Neural-network predictions for possibly hypothetical materials (not calculations):

compound & symmetry & system & theory & remark & transition level above valence band (+1/0) [eV] \\
\hline
GaPO4 & P21/m & interstitial O & ML-HSE06 & further charges may be stable & 1.59 \\
monoclinic Ca2BiF & P21/c, monoclinic & interstitial hydrogen & ML-r2SCAN+rVV10 with HSE06 band edges & further charges may be stable & 0.39 \\
tetragonal CuHg2AlSe4 & I-4, tetragonal & substitutional lanthanum impurity at the mercury site & ML-r2SCAN+rVV10 with HSE06 band edges & further charges may be stable & 0.84 \\
orthorhombic Ga2YN3 & Imm2, orthorhombic & vacant nitrogen site & ML-DD-RSH-CAM & further charges may be stable & 2.67 \\
monoclinic YRh(BO3)2 & C2/c, monoclinic & vacant oxygen site & ML-HSE06 & further charges may be stable & 1.84 \\
rhombohedral MgThN2 & R-3m, rhombohedral & thorium-on-magnesium antisite defect & ML-DD-RSH-CAM & further charges may be stable & 2.71 \\
trigonal SiCH2 & P3m1, trigonal & substitutional phosphorus impurity at the carbon site & ML-HSE06 & further charges may be stable & 3.29 \\
hexagonal gallium nitride & P63mc, hexagonal & interstitial hydrogen & ML-HSE06 & further charges may be stable & 2.94 \\
monoclinic C15H14N2O5W & P21, monoclinic & vacant oxygen site & ML-r2SCAN with HSE06 band edges & further charges may be stable & 1.34 \\
orthorhombic ErCuS2 & Pnma, orthorhombic & substitutional zirconium impurity at the erbium site & ML-r2SCAN with HSE06 band edges & further charges may be stable; 4f levels left out & 1.84 \\
triclinic Cs8Ta2O9 & P-1, triclinic & substitutional dysprosium impurity at the cesium site & ML-HSE06 & further charges may be stable; 4f levels left out & 4.02 \\
SiC & R3m & P on C's site & ML-HSE06 & further charges may be stable & 2.75 \\
rhombohedral Bi2Se2S & R3m, rhombohedral & substitutional tellurium impurity at the bismuth site & ML-HSE06 & further charges may be stable & 1.09 \\
monoclinic Gd2O2(O2) & C2/m, monoclinic & substitutional fluorine impurity at the oxygen site & ML-r2SCAN with HSE06 band edges & further charges may be stable & 1.75 \\
monoclinic Sr2Y2Se5 & C2/m, monoclinic & substitutional chromium impurity at the strontium site & ML-HSE06 & further charges may be stable & 0.59 \\
orthorhombic Ba2TiS4 & Pnma, orthorhombic & substitutional niobium impurity at the titanium site & ML-r2SCAN+rVV10 with HSE06 band edges & further charges may be stable & 2.36 \\
monoclinic Ca5SeS4 & C2/m, monoclinic & substitutional lanthanum impurity at the calcium site & ML-r2SCAN with HSE06 band edges & further charges may be stable & 3.19 \\
AgNO3 & R3c & Sr on Ag's site & ML-r2SCAN with HSE06 band edges & further charges may be stable & 2.97 \\
BaBi2B4O10 & P21/c & N on O's site & ML-HSE06 & further charges may be stable & 0.49 \\
tetragonal CuAl3As2Se2 & P-4m2, tetragonal & substitutional germanium impurity at the arsenic site & ML-r2SCAN with HSE06 band edges & further charges may be stable & 0.12 \\
BeCdSeO & Cmmm & interstitial Be & ML-HSE06 & further charges may be stable & 1.89 \\
tetragonal Li8N2Te & I41md, tetragonal & substitutional carbon impurity at the nitrogen site & ML-r2SCAN with HSE06 band edges & further charges may be stable & 0.80 \\
tetragonal KOsBeH7 & P4122, tetragonal & vacant potassium site & ML-r2SCAN with HSE06 band edges & further charges may be stable & 1.13 \\
SrSiSeO6 & P-6c2 & O vacancy & ML-HSE06 & further charges may be stable & 2.20 \\